These calculated values have been blurred a little, so none is exact.

The hole barrier from the lower sheet into the upper obtained with approximate r²SCAN+rVV10 with HSE06 band edges for WTe2 on HfS2 (remark: unreliable, as it has next to no gap; this method failed a lab check: barrier for holes) is about -2.52 eV.
The approximate DFT-r2SCAN value of the solute-vacancy binding energy (positive if they attract) for Ag migration by the vacancy mechanism in Ir (Fm-3m, fcc, on Ir's site, paired with a vacancy of Ir) is 0.13 eV.
For Al_Zn-H_i in cubic ZnS, the metastable transition level above valence band (+1/0) at the approximate DFT-HSE06 level of theory is about 0.91 eV.
Approximate DFT-HSE06 predicts the binding energy (positive if they attract) (Ca_Al(+1) + Sc_Al(0) → Ca_Al–Sc_Al(+1)) for Ca_Al-Sc_Al in Al1 N1 to be about -0.31 eV.
The short answer is that the approximate DFT-r2SCAN vacancy formation energy for migration of the Mg_Al–V_Al pair in Al is about 0.79 eV.
Estimated transition level above valence band (-2/-3) for B_Si-Si_Hf in tetragonal Hf1 O4 Si1 (I4_1/amd) (approximate DFT-HSE06): 6.49 eV.
Note on La_Al-La_Al in sapphire (Al2O3): transition level below conduction band (+1/0) with approximate DFT-HSE06 is about 7.13 eV.
In approximate DFT-r2SCAN, the segregation energy at the deepest site associated with Ca in the Mo matrix (T = 550 K) is -1.86 eV.
Within approximate r²SCAN+rVV10 with HSE06 band edges, the hole barrier for single-layer antimonene supported on Ru(0001) (remark: this method failed a lab check: a barrier's change between two contacts, against spectra) comes to 0.3 eV.
Note that the approximate DFT-r2SCAN metastable transition level above valence band (+2/+1) for As_Si-H_i in 4H-SiC is about 1.69 eV.
Estimated electron barrier from the first layer into the second for the junction between In0.1875Ga0.8125As0.875Sb0.125 and InxGa1−xAs (x = 0.25) (substrate: AlP0.5625Sb0.4375(001)) (approximate HSE06+SOC): 0.06 eV.
Method: approximate DFT-r2SCAN; property: migration barrier (along [0 1 0]); structure: migration of the C_O–V_O pair in monoclinic Al2 O3 (C2/m, θ-phase, -2 charge state) (remark: At the highest saddle the closed shell isn't the lowest electronic state); value: 3.8 eV.
The approximate r²SCAN+rVV10 with HSE06 band edges functional places the conduction offset (film less substrate) for rhombohedral Sb2Te3(0001)/rhombohedral GeTe(11-20) at -0.40 eV.
For N on O's site next to Ti on Hf's site in HfO2 (Pca21), the lowest energy found relative to the nearest pair (charge -1, 4.47 Å apart) at the approximate DFT-r2SCAN level of theory is about -0.01 eV.
